KNbO3/SrSn0.75Ti0.25O3 interface, strained to Ba0.5Pb0.5TiO3 (001) by an ML model of a dielectric-dependent hybrid with spin–orbit coupling (remark: this method failed a lab check) => conduction-band edge of SrSn0.75Ti0.25O3 above that of KNbO3 2.0 eV
β-Al0.25In0.5Ga1.25O3/β-Al0.75In0.5Ga0.75O3 on β-Ga2O3(010) by an ML model of a dielectric-dependent hybrid with spin–orbit coupling (remark: this method failed a lab check) => conduction-band edge of β-Al0.75In0.5Ga0.75O3 above that of β-Al0.25In0.5Ga1.25O3 0.3 eV